# Learned estimates of DFT results for possibly hypothetical materials

compound, symmetry, method, shear modulus of elasticity [GPa]
orthorhombic B3As7Pd19Pt7, No. 44, ML-r²SCAN, 41.3